Machine-learning estimates, not calculations

Calculations on an interstitial Cl atom adjacent to the Re_Ga substitutional defect in β-Ga2O3 with ML-predicted HSE06 yield a pair binding energy at total charge +3 of -0.44 eV.
Calculations on a Ge atom occupying an Al site paired with La replacing an Al atom in wurtzite AlN with ML-estimated HSE06 yield a neutral binding energy of 0.44 eV.
With estimated HSE06, we obtain for the Fe_In-Ni_i complex in zinc-blende InP (F-43m) (remark: shallow levels aren't counted) a location of ε(+1/0) above the valence band edge of 0.65 eV.
Calculations on As on O's site next to Be on Zr's site in monoclinic ZrO2 with ML-predicted HSE06 yield a binding energy (positive if they attract) (between neutral defects) of 4.84 eV.
Calculations on S_Se + V_Se complex [0] in ZnSe (F-43m) (zinc-blende) with ML-estimated r2SCAN yield a migration barrier of 2.22 eV.
Calculations on a complex of Ba on the Hf site and a vacant Hf site in monoclinic HfO2 with estimated HSE06 yield a complex binding energy, Ba_Hf(0) + v_Hf(0) → Ba_Hf–v_Hf(0) of 2.66 eV.
With ML-predicted HSE06, we obtain for the Ge-on-Y substitution directly beside C at a site normally held by O in bixbyite Y2O3 (remark: shallow levels aren't counted) a thermodynamic 0/-1 level above the valence band of 3.54 eV.
Calculations on the Ge_Be-V_Be complex in wurtzite BeO with ML-estimated HSE06 yield a binding energy (positive if they attract) (Ge_Be(0) + v_Be(-2) → Ge_Be–v_Be(-2)) of 0.52 eV.
With ML-HSE06, we obtain for substitutional oxygen on the silicon sublattice next to interstitial potassium in diamond cubic Si (Fd-3m) (remark: shallow levels aren't counted) a 0/-1 level, VBM-referenced of 1.07 eV.
Calculations on Ga on Si's site next to interstitial vanadium (V, which isn't a vacancy) in 4H-SiC (P63mc) with ML-predicted hybrid DFT (HSE06) yield a binding energy (isolated defects minus complex) for (Ga_Si–vanadium_i)^+2 formed from Ga_Si^-1 + vanadium_i^+3 of 1.85 eV.
With ML-predicted HSE06, we obtain for the Al_Ti-Mo_Ti complex in rutile TiO2 (P42/mnm) a binding energy (attraction positive) for Al_Ti(+1) + Mo_Ti(+2) → Al_Ti–Mo_Ti(+3) of 0.05 eV.
With ML-estimated HSE06, we obtain for one Ti atom in place of a host Si atom with N at an interstitial site as its nearest neighbour in beta-Si3N4 (P63/m) a binding energy of the complex formed via Ti_Si(0) + N_i(+2) → Ti_Si–N_i(+2) of 0.66 eV.
Calculations on interstitial H next to interstitial vanadium (V, which isn't a vacancy) in 2H-WSe2 (P63/mmc) with surrogate HSE06 yield a binding energy (positive if they attract) (H_i(+1) + vanadium_i(+1) → H_i–vanadium_i(+2)) of 0.02 eV.
With surrogate HSE06, we obtain for a nearest-neighbor pair of an indium vacancy and beryllium in place of one indium atom in bixbyite In2O3 (Ia-3) an energy gain upon Be_In(-1) + v_In(-2) → Be_In–v_In(-3) of 0.09 eV.
With ML-HSE06, we obtain for a complex of a Hf_Ga substitution and an Y atom occupying a Ga site in cubic GaAs an association energy for Hf_Ga(+1) + Y_Ga(0) → Hf_Ga–Y_Ga(+1) of 0.02 eV.
With ML-r2SCAN, we obtain for Ag_Si + V_Si complex in TiSi2 (Fddd) (C54) a migration barrier of 1.32 eV.
With ML-HSE06, we obtain for a vacancy left by a missing Si atom immediately neighbouring the H interstitial in α-quartz SiO2 (P3221) an energy lowering upon pairing, v_Si(-3) + H_i(+1) → v_Si–H_i(-2) of 5.19 eV.
With ML-HSE06, we obtain for the H interstitial directly beside Zr substituting for Ga in zinc-blende GaP (F-43m) a pair binding energy for a Fermi level at the valence band's top of -0.1 eV.
With estimated HSE06, we obtain for Zn on the Ga site beside Na at a Ga site in wurtzite GaN (P63mc) a pair binding energy at total charge +1 of 1.07 eV.
With ML-estimated r2SCAN, we obtain for Co in interstitial configuration [0] in SnO (tetragonal) an energy barrier for diffusion (excluding formation) of 0.55 eV.
With ML-HSE06, we obtain for substitutional P on the Zr site and Sc substituting for Hf on neighbouring sites in Hf0.5Zr0.5O2 in hafnia's polar orthorhombic form, with Hf and Zr in alternate (001) planes (remark: shallow levels aren't counted) a transition level below conduction band (+2/+1) of 5.17 eV.
With estimated HSE06, we obtain for the 1NN complex of the Ge_C substitutional defect with Ti substituting for C in diamond (C) a stabilization energy of the pair in Ge_C(0) + Ti_C(0) → Ge_C–Ti_C(0) of -1.75 eV.
Calculations on substitutional Re on the Ga site and W at a site normally held by Ga side by side in In0.5Ga0.5As, with In and Ga in alternate (001) planes (the real alloy is mostly random) with ML-estimated HSE06 yield a binding energy (positive if they attract) (Re_Ga(0) + W_Ga(+1) → Re_Ga–W_Ga(+1)) of 0.18 eV.
With ML-DFT-HSE06, we obtain for vanadium in an interstitial position paired with lithium in an interstitial position in cubic BAs a pair binding energy (positive = bound) for Liᵢ⁺¹ + vanadiumᵢ⁺¹ -> (Liᵢ-vanadiumᵢ)⁺² of -0.12 eV.
With surrogate HSE06, we obtain for a nearest-neighbor pair of a Li atom at an interstitial site and C at an O site in wurtzite ZnO (P63mc) a binding energy (attraction positive) for C_O(+2) + Li_i(+1) → C_O–Li_i(+3) of -0.56 eV.
With ML-estimated HSE06, we obtain for diffusing Sb interstitials [+5] in quartz-type GeO2 a migration enthalpy of 1.58 eV.
With ML-estimated HSE06, we obtain for a nearest-neighbor pair of a missing F atom and a N atom occupying a F site in alpha-CaF2 an energy gain upon N_F(+1) + v_F(+1) → N_F–v_F(+2) of -0.16 eV.
Calculations on Cr migration by the interstitial mechanism in BN (F-43m) (zinc-blende, charge +1) with surrogate r2SCAN yield a long-range migration barrier of 1.45 eV.
With ML-HSE06, we obtain for a nearest-neighbor pair of an extra, interstitial Sr atom and a Mn_i interstitial in antiferrodistortive SrTiO3 a binding energy for E_F pinned at the conduction band's bottom of 0.09 eV.
With ML-estimated HSE06, we obtain for an extra O atom between lattice sites with the Sr-on-Mo substitution as its nearest neighbour in molybdenite (MoS2) (P63/mmc) a charge-neutral pair binding energy of 0.74 eV.
With ML-HSE06, we obtain for the Fe_Ge-N_i complex in Ge-I a binding energy of the neutral pair of 0.77 eV.
With surrogate r2SCAN, we obtain for germanium migration by the interstitial mechanism in Si2N2O (Cmc21) (orthorhombic, charge -2) an activation energy for migration of 0.95 eV.